Surrogate-model predictions

Compound & Theory & Remark & Work of separation [J/m²] \\
\hline
Na(110) on IrSi(011) (MnP structure) & estimated r²SCAN+rVV10 & this method has passed no lab check, and failed one on pairs that react & 1.64 \\
hexagonal yttrium disilicide (11-20) on top of cubic cadmium sulfide (111)B & estimated r²SCAN+rVV10 & this method failed a lab check: work of separation & 1.16 \\